Predictions of a model fitted to DFT (not first-principles results).

compound; space group; system; functional; remark; result
hexagonal scandium aluminum oxide Sc3AlO; P6_3/mmc; -; ML-r2SCAN; -; modulus of rigidity 67 GPa
SrAg9Ga2; I41/amd; -; ML-r2SCAN; -; incompressibility 82 GPa
amorphous Si–Sb–Se–S (15 at.% Si, 13 at.% Sb, 44 at.% Se and 28 at.% S); -; -; ML-HSE06; a learned potential made the glass; estimated band gap excluding tail states 2.44 eV
orthorhombic MgTi2MnZnSi3 (021) surface; Cmmm; -; ML-RPBE; -; ΔE_S (RPBE) -2.05 eV
tetragonal ordered Ge0.5Si0.5S2; I-4; boron substituting for germanium (BGe); ML-r²SCAN with HSE06 band edges; further charges may be stable; acceptor level (0/−) above Ev 1.06 eV
monolayer PbI2 on RhTe2; -; -; ML-r²SCAN+rVV10; -; rigid work of separation 0.21 J m⁻²
amorphous Cr–C–H (40 at.% Cr, 44 at.% C and 16 at.% H, density 2.651 g/cm³); -; -; ML-r2SCAN; a learned potential made the glass; static dielectric constant 14.7
Au3Sb on amorphous Al2O3; -; -; ML-r2SCAN; a learned potential made the glass; unrelaxed work of adhesion 0.43 J m⁻²
interface of Ba0.5Pb0.5Ti0.75Ge0.25O3 with NaTaxSb1−xO3 (x = 0.5), pseudomorphic on SrTiO3(001); -; -; an ML model of a dielectric-dependent hybrid+SOC; this method failed a lab check; barrier height for electrons going from Ba0.5Pb0.5Ti0.75Ge0.25O3 to NaTa0.5Sb0.5O3 1.09 eV
trigonal CuScS2(11-20) with a zinc-blende ZnTe(110) overlayer; -; -; ML-r²SCAN+rVV10 with HSE06 band edges; -; barrier height for holes going from ZnTe to CuScS2 0.20 eV
aluminum containing dissolved phosphorus at 700 kelvin; -; -; ML-r2SCAN; -; segregation free energy at grain boundaries (ΔF_seg) -0.57 eV
amorphous SnHfInOx (Sn:Hf:In = 56:29:15); -; -; ML-r²SCAN with HSE06's shift; "a learned potential made the glass; this method failed a lab check"; estimated Tauc gap energy ET 3.01 eV